Values estimated by a neural network for possibly hypothetical materials (not calculations):

* NaPb4Se5 (space group Immm, No. 71): ML-r2SCAN+rVV10 bulk modulus 49.1 GPa
* Lu16O23 (space group P1, No. 1): ML-r²SCAN bulk modulus 155 GPa